Surrogate-model predictions for known or invented materials.

Calculations on amorphous Te69Al31 oxide with ML-r²SCAN (remark: a learned potential made the glass) yield an εs of 14.7.